ML-r²SCAN+U predicts that ScTi2GeO6 (P1) (remark: without LO-TO splitting) has a highest-frequency Γ mode without LO–TO splitting of 676 cm^-1.

ML-r²SCAN+U predicts that NiTc2B4S2O17 (#147) (remark: without LO-TO splitting) has a highest-frequency Γ mode without LO–TO splitting of 1393 cm^-1.

ML-r²SCANh gives Zn7Lu7Cs7Si2Se24 (#5) (remark: without LO-TO splitting) a highest-frequency Γ mode without LO–TO splitting of 405 cm^-1.

ML-r2SCAN gives CaTiO3 (R-3) (remark: without LO-TO splitting) a highest-frequency Γ mode without LO–TO splitting of 690 cm^-1.

ML-r2SCAN predicts that Sc6ReO12 (R-3) (remark: without LO-TO splitting) has a highest-frequency Γ mode without LO–TO splitting of 813 cm^-1.

ML-PBEsol predicts that Ti2ScLiO6 (#142) (remark: without LO-TO splitting) has a highest-frequency Γ mode without LO–TO splitting of 816 cm^-1.

ML-r2SCAN gives CaWO4 (Cmcm) (remark: without LO-TO splitting) a highest-frequency Γ mode without LO–TO splitting of 978 cm^-1.

ML-r²SCAN+rVV10 gives magnesium thioaluminate (#111) (remark: without LO-TO splitting) a highest-frequency Γ mode without LO–TO splitting of 484 cm^-1.

ML-r²SCAN+rVV10 predicts that germanium monosulfide (#62) (remark: without LO-TO splitting) has a highest-frequency Γ mode without LO–TO splitting of 334 cm^-1.

ML-r2SCAN gives MgRh2HfO6 (R3) (remark: without LO-TO splitting) a highest-frequency Γ mode without LO–TO splitting of 667 cm^-1.

ML-r²SCAN+U gives Ba2NiS6H6 (#14) (remark: without LO-TO splitting) a highest-frequency Γ mode without LO–TO splitting of 3066 cm^-1.

ML-r²SCAN+rVV10 gives Ga2Si2Ge2TeAs3 (R3m) (remark: without LO-TO splitting) a highest-frequency Γ mode without LO–TO splitting of 427 cm^-1.

ML-r2SCAN gives NF3 (I-43m) (remark: without LO-TO splitting) a highest-frequency Γ mode without LO–TO splitting of 1420 cm^-1.

ML-r2SCAN predicts that GaPbF5 (#19) (remark: without LO-TO splitting) has a highest-frequency Γ mode without LO–TO splitting of 578 cm^-1.

ML-r²SCAN+U gives FeVMn2CaO8 (#2) (remark: without LO-TO splitting) a highest-frequency Γ mode without LO–TO splitting of 822 cm^-1.

ML-r²SCAN+U predicts that VO2 (P21/c) (remark: without LO-TO splitting) has a highest-frequency Γ mode without LO–TO splitting of 793 cm^-1.